Machine-learning estimates, not calculations

α-Al₂O₃ (space group R3̄c), Cuᵢ-Te(O) complex
functional: ML-predicted HSE06
remark: shallow levels aren't counted
(2+/+) double donor level above the valence band: 2.89 eV

3C-SiC (space group F4̄3m), Liᵢ-v(C) complex
functional: ML-predicted HSE06
remark: shallow levels aren't counted
(+/0) donor level above the valence band: 1.93 eV

monoclinic HfO₂, Te(O)-F(O) complex
functional: ML-HSE06
remark: shallow levels aren't counted
(+/−) transition level above the valence band: 5.06 eV

2H-WS₂, Zn(W)-Br(S) complex
functional: estimated HSE06
remark: shallow levels aren't counted
(−/2−) double acceptor level above the valence band: 0.7 eV

alpha-GaN, Naᵢ-Clᵢ complex
functional: ML-estimated HSE06
E_bind (energy released on pairing) for Clᵢ[−] + Naᵢ[+] → (Clᵢ–Naᵢ)[0]: 0.82 eV

Ge-I, O(Ge)-C(Ge) complex
functional: ML-estimated HSE06
remark: shallow levels aren't counted
donor ionization energy (+/0): 0.45 eV

rhombohedral LaAlO₃ (space group R3̄c), v(La)-Ag(La) complex
functional: ML-estimated HSE06
E_bind (energy released on pairing) for Ag(La)[0] + v(La)[2−] → (Ag(La)–v(La))[2−]: 0.91 eV

cubic BAs (space group F4̄3m), pair made of vanadium in an interstitial position and lithium in an interstitial position
functional: ML-predicted HSE06
E_bind (energy released on pairing) for Liᵢ[+] + vanadiumᵢ[+] → (Liᵢ–vanadiumᵢ)[2+]: -0.12 eV